Approximate values: calculated results with some random noise added.

With exchange and correlation described by approximate r2SCAN, the 3D migration barrier for Al migration by the interstitial mechanism in TiO2 (I41/amd, anatase, charge +3) is about 1.1 eV.
In approximate HSE06, the 3D migration barrier associated with vacancy-assisted diffusion of substitutional Be on Ga sites in GaSb (No. 216, zinc-blende, q = -4) (remark: The guest and the vacancy have formal charges of one sign, so they may repel, and be kept together only by the definition) is 2.1 eV.
Checked the approximate r2SCAN 3D migration barrier for interstitial Ge (Ge<sub>i</sub>) diffusion in C (No. 227, diamond-cubic, q = +2) and got about 4.9 eV.
Using approximate r2SCAN, we find that the migration energy barrier E<sub>m</sub> parallel to the (0 0 1) plane for interstitial Sb (Sb<sub>i</sub>) diffusion in TiO<sub>2</sub> (No. 136, rutile, q = +5) (remark: r2SCAN's barrier changed by -0.58 eV from the smaller supercell to the larger, so it may not be converged in the cell's size) is 1.52 eV.
The entry for vacancy-assisted diffusion of substitutional Se on As sites in AlAs (No. 216, zinc-blende, q = -2) records the approximate HSE06 3D migration barrier as 2.5 eV.
Turning to vacancy-assisted diffusion of substitutional Cl on O sites in Sc<sub>2</sub>O<sub>3</sub> (No. 206, bixbyite, q = +1) (remark: At the lowest form or the saddle a carrier is only weakly bound, and spreads over much of the supercell), the approximate HSE06 3D migration barrier amounts to 2.72 eV.
The 3D migration barrier obtained with approximate r2SCAN for vacancy-assisted diffusion of substitutional Ru on Ti sites in Ti (No. 194, hcp) is about 0.80 eV.
Note that the approximate r2SCAN 3D migration barrier for Zn migration by the interstitial mechanism in ZrO2 (P42/nmc, tetragonal, charge +2) (remark: r2SCAN's barrier changed by +0.35 eV from the smaller supercell to the larger, so it may not be converged in the cell's size; With this defect the whole of the smaller supercell can distort from the tetragonal structure, and fall in r2SCAN by 0.3 eV; The lowest form's or the saddle's largest moves, in the smaller cell and then in HSE06, add up to over 0.8 Å, so HSE06's value is less sure) is about 2.9 eV.
What does approximate r2SCAN give for the migration energy barrier E<sub>m</sub> parallel to the (0 0 1) plane of interstitial Sn (Sn<sub>i</sub>) diffusion in La<sub>2</sub>O<sub>3</sub> (No. 164, hexagonal, q = 0)? 1.2 eV.
The table lists the approximate r2SCAN migration energy barrier E<sub>m</sub> parallel to the (0 0 1) plane for Ca migration by the interstitial mechanism in BN (P63/mmc, hexagonal, charge +2) as 0.28 eV.
For the 3D migration barrier of interstitial Hf (Hf<sub>i</sub>) diffusion in InP (No. 216, zinc-blende, q = +4), approximate r2SCAN yields 2.33 eV.
The approximate r2SCAN prediction for the migration energy barrier E<sub>m</sub> parallel to the (0 0 1) plane of interstitial Sn (Sn<sub>i</sub>) diffusion in WS<sub>2</sub> (No. 194, bulk 2H, q = +2) (remark: r2SCAN's barrier changed by -0.31 eV from the smaller supercell to the larger, so it may not be converged in the cell's size) is about 1.7 eV.
For interstitial Cu (Cu<sub>i</sub>) diffusion in BeO (No. 186, wurtzite, q = +1), the migration energy barrier E<sub>m</sub> parallel to the (0 0 1) plane expected from approximate r2SCAN is about 0.1 eV.
For the E<sub>mig</sub> along [1 2 -1] of interstitial Mn (Mn<sub>i</sub>) diffusion in LaAlO<sub>3</sub> (No. 167, rhombohedral, q = 0, unpaired electrons: 1), approximate r2SCAN yields 2.60 eV.
Next is Au migration by the interstitial mechanism in ZnSe (F-43m, zinc-blende, charge +1), where approximate HSE06 puts the 3D migration barrier at 0.47 eV.
With exchange and correlation described by approximate HSE06, the E<sub>mig</sub> along [0 1 0] for Ga migration by the interstitial mechanism in YF3 (Pnma, orthorhombic, charge +3) is about 2.51 eV.
